Output of a DFT surrogate for possibly hypothetical materials (not calculations):

With ML-r2SCAN, quasi-harmonic to first order, we obtain for TaFeSn₄ (No. 156) an α_V/3 at 300 K (r2SCAN) of 12.6 ppm/K. Calculations on interstitial S (Sᵢ) diffusion in Hf₉V₄S (No. 194) (path: the easiest) with ML-r2SCAN on a learned potential's paths yield a diffusion energy barrier of 2.08 eV.